1. Zr10Tl3Sb3 [P1]: ML-r2SCAN+rVV10 formation energy -0.51 eV atom⁻¹
2. SnHfSe3 [Pnma, No. 62]: ML-HSE06 predicted VBM–CBM gap 1.31 eV
3. junction between In0.9375Al0.0625As0.8125Sb0.1875 and InAlP (In fraction 0.875) on In0.75Al0.25As(001): ML-HSE06 with spin–orbit coupling (remark: this method failed a lab check) conduction band discontinuity ΔE_c (positive if higher in In0.875Al0.125P) 0.51 eV
4. PbTi0.25Ge0.75O3/NaNbO3 on SrTiO3(001): an ML model of a dielectric-dependent hybrid with spin–orbit coupling (remark: this method failed a lab check) valence band discontinuity ΔE_v (positive if higher in PbTi0.25Ge0.75O3) 1.02 eV
5. Mn2CeGe2 [I4/mmm, No. 139], (110) face: ML-r2SCAN work function 3.60 eV
6. C15H15N5O3Zn [C2/c, No. 15]: ML-HSE06 predicted VBM–CBM gap 4.52 eV
7. bilayer NiS2: ML-r2SCAN+rVV10 (remark: this method failed a lab check) work of separation 0.448 J m-2
8. Hf5Si3/Si(001) interface, with C segregation: ML-r2SCAN interfacial energy 0.94 J m-2
9. Ni12GaZn3Ta3Ce9N27 [R-3m, No. 166]: ML-HSE06 predicted VBM–CBM gap 0.00 eV
10. Fm-3m Pt(111) on Cmc21 Ag2GeS3(100): ML-r2SCAN+rVV10 (remark: this method failed a lab check) work of separation 1.38 J m-2
11. C9H20Cl2O4Ti [P-1]: ML-HSE06 predicted VBM–CBM gap 4.11 eV
12. In0.5625Ga0.4375P/Al0.625Ga0.375As on Ge(110): ML-HSE06 with spin–orbit coupling (remark: this method failed a lab check) valence band discontinuity ΔE_v (positive if higher in In0.5625Ga0.4375P) -0.09 eV